Properties predicted by machine learning for materials that may not exist (not calculations):

compound & space group & functional & reflectivity (650 nm) [%] \\
\hline
GdBa$_3$N & Pm$\bar{3}$m & ML-r2SCAN & 42 \\